Learned estimates of DFT results for materials that may not exist

ML-DFT (r2SCAN) run on Ba2GeSbIrO8 in P-1 finished: average electron effective mass = 0.60 m_0
ML-HSE06 with spin-orbit coupling where it matters, over all directions run on ScInN2 in Pmc21 finished: average electron effective mass = 0.31 m_0